Formula	Symmetry	Functional	ΔE_f [eV/atom]
Ga₄Al₃IrY₂	P-4m2	ML-r2SCAN meta-GGA	-0.57
Ag₂CaGe₂	I4/mmm	ML-r2SCAN meta-GGA	-0.33
Lu2Cu5SiSn	P4/mbm	ML-r2SCAN meta-GGA	-0.40
Ag7B6P2Pd	Cmcm	ML-r2SCAN meta-GGA	-0.05